Estimated by a model fitted to DFT

Formula & Functional & Remark & Work of separation [J/m²] \\
\hline
interface between Zn (0001) and BaO (001) & surrogate r2SCAN+rVV10 & this method failed a lab check: a work of adhesion's change between two substrates & 0.82 \\
P63/mmc Co(0001) on Pbcn Mo2C(010) & surrogate r2SCAN+rVV10 & - & 4.32 \\